Approximate values from a learned model for possibly hypothetical materials (not simulated directly)

With ML-r²SCAN, we obtain for CaNi2ZnGe2 (P-3m1) a spin polarisation at Fermi level of 1 %.
With ML-r²SCAN, we obtain for La2Ni2Ga (C2/c) a highest plasma frequency of 2.87 eV.
With ML-r2SCAN+U+rVV10, we obtain for Mn3HfO8 (R-3m) a minimum lattice thermal conductivity of 1.36 W/(m K).
Calculations on Mg14RhPt (Cmmm) with ML-r²SCAN yield a permittivity at 633 nm (ε1) of -20.1.
Calculations on Y3TiGa3As2O16 (Cc) with ML-HSE06 yield a predicted band gap with spin-orbit coupling of 4.85 eV.
With ML-r²SCAN, we obtain for NaAgMgF4 (Imma) a predicted band gap with spin-orbit coupling of 2.69 eV.
With ML-r²SCAN, we obtain for ScFe3Al2 (C2/m) a states at Fermi level with spin-orbit coupling of 0.512 per eV per atom.
With ML-r²SCAN, we obtain for Y4AsPtSe7 (Amm2) a hydrostatic bulk modulus of 70 GPa.